Output of a DFT surrogate for known or invented materials (not simulated directly).

Pt$_{2}$Al$_{3}$Si in Cmc2$_{1}$ by ML-r2SCAN meta-GGA -> plasma frequency ω$_{p}$ 5.14 eV
Y$_{4}$Pu$_{3}$NiSb$_{10}$ (30-31) surface in P-62m by ML-RPBE -> work function φ 3.86 eV
amorphous Ti42S38Te20 by ML-r2SCAN with HSE06's shift (remark: a learned potential made the glass; this method failed a lab check) -> predicted Tauc band gap 1.79 eV
face-centered cubic Au(111)/Rh$_{6}$Si$_{5}$(11-20) (R-3c) interface by ML-r2SCAN+rVV10 with HSE06 band edges (remark: this method failed a lab check) -> Schottky barrier Φ$_{n}$ 0.91 eV
Ni$_{6}$Au$_{3}$Mg$_{2}$ (021) surface in P-1 by an ML model of the study of adsorption in HSE06 (starting from r2SCAN's structures) -> E$_{ads}$ of CO (HSE06) -2.04 eV
Ba$_{2}$SiGe$_{4}$ in P-1 by ML-r2SCAN meta-GGA -> formation enthalpy -0.48 eV/atom
ZrSi(210)–Au(001) interface by ML-r2SCAN+rVV10 (remark: this method failed a lab check) -> W$_{sep}$ 2.78 J/m2
LaAuGe in P6$_{3}$mc, Au–Ge exchange defect, charge: 0 by ML-r2SCAN meta-GGA -> total energy change on exchanging the positions of two nearby atoms 0.73 eV
Ge/Al$_{0.5}$Ga$_{0.5}$As$_{0.6875}$P$_{0.3125}$ heterojunction, coherently strained to (001)-oriented Ge$_{0.96875}$Sn$_{0.03125}$ by ML-HSE06+SOC (remark: this method failed a lab check) -> VBM of the first layer relative to the second layer 0.93 eV
Nb$_{7}$AlTl$_{7}$AsO$_{32}$ (001) surface in I4$_{1}$/a, from the bulk band edges by ML-r2SCAN meta-GGA -> VBM depth below vacuum 7.35 eV
Pd(111) contact to BiOCl monolayer by ML-r2SCAN+rVV10 with HSE06 band edges (remark: this method failed a lab check) -> Schottky barrier Φ$_{n}$ 0.07 eV
tetragonal RbLi2NiO2 in #139 by ML-r2SCAN meta-GGA -> effective mass of a hole (m*$_{h}$) 10.0 m_e
ZrSiTe in P4/nmm, Si–Te exchange defect, charge: 0 by ML-r2SCAN meta-GGA -> total energy change on exchanging the positions of two nearby atoms 2.82 eV
hexagonal MoTe$_{2}$(0001)/orthorhombic InGaN$_{2}$(100) [wurtzite (11-20)] heterojunction by ML-r2SCAN+rVV10 with HSE06 band edges -> VBM of the film relative to the substrate 0.27 eV
BaZr$_{10}$CuNiBi$_{2}$P$_{2}$ (11-21) surface in P-62m by ML-r2SCAN meta-GGA -> work function φ 3.42 eV
Ge$_{0.74}$Ti$_{0.26}$O$_{2}$ glass by an ML model of a learned potential -> mass density 3.39 g/cm3
Rh(C) alloy at 650 K by ML-r2SCAN meta-GGA -> grain boundary segregation free energy -0.75 eV
Mg$_{3}$Fe$_{9}$Ni$_{15}$Sn$_{2}$P$_{13}$ in Pm by ML-r2SCAN meta-GGA -> rigidity modulus 74 GPa
Sb2Fe2O7 in Ima2 by ML-G0W0 with spin-orbit coupling -> predicted energy band gap 1.09 eV
Ir2S3 in Pbcn, P on S's site, in the growth that favours it most by ML-r2SCAN with HSE06 band edges (remark: further charges may be stable) -> defect formation energy at mid-gap 0.82 eV
VN(100) contact to ZrNCl monolayer by ML-r2SCAN+rVV10 -> work of adhesion W$_{adh}$ for rigid separation 0.54 J/m2
Sc6Ti23 in Fm-3m by ML-r2SCAN meta-GGA -> bulk modulus 92 GPa
ZnBe$_{4}$Te$_{5}$ in P4$_{2}$/mmc by ML-r2SCAN+rVV10 -> m$_{e}$* 0.39 m_e
K/3C-SiC(100) Schottky contact by ML-r2SCAN meta-GGA -> interface energy per unit area 1.87 J/m2
PtCo/a-ZrO$_{2}$ gate stack by ML-r2SCAN meta-GGA (remark: a learned potential made the glass; this method failed a lab check) -> effective work function 4.82 eV
Nb4SbO8(AsO4)3 in C2/m by ML-HSE06 hybrid DFT -> predicted energy band gap 4.09 eV
ThNBr bilayer by ML-r2SCAN+rVV10 (remark: this method failed a lab check) -> work of separation W$_{sep}$ 0.368 J/m2
CoNiGe$_{4}$ (01-18) surface in R-3m by ML-DFT (PBEsol) -> work function φ 4.77 eV
ordered K$_{0.6}$Rb$_{0.4}$BaZn$_{4}$As$_{4}$ in Pmmm by ML-r2SCAN+rVV10 -> formation enthalpy -0.64 eV/atom
monolayer ZrNCl on Ti(10-11) by ML-r2SCAN+rVV10 -> work of adhesion W$_{adh}$ for rigid separation 1.54 J/m2
Ca2CdAsP in Cmc21 by ML-r2SCAN+rVV10 (remark: without LO-TO splitting) -> ω$_{max}$(Γ) 287 cm^-1
CdS0.8125Se0.1875/ZnTe on InAs(001) by ML-HSE06+SOC (remark: this method failed a lab check) -> VBM of the first layer relative to the second layer -1.08 eV